Estimated by a model fitted to DFT

α-Al2O3, C_Al substitution next to indium in place of one aluminum atom
functional: ML-estimated HSE06
remark: shallow levels aren't counted
position of the +2/+1 level above the VBM: 0.64 eV

4H-SiC, Cl_C-Ni_i complex
functional: estimated HSE06
binding energy (positive if they attract) (Cl_C(+1) + Ni_i(0) → Cl_C–Ni_i(+1)): 1.14 eV

ferroelectric orthorhombic HfO2, Cu on the Hf site beside C substituting for O
functional: ML-predicted HSE06
remark: shallow levels aren't counted
transition level above valence band (-3/-5): 4.07 eV

wurtzite GaN (space group P63mc), Ca substituting for Ga directly beside the Hf_Ga substitutional defect
functional: estimated HSE06
remark: shallow levels aren't counted
transition level above valence band (+1/0): 0.15 eV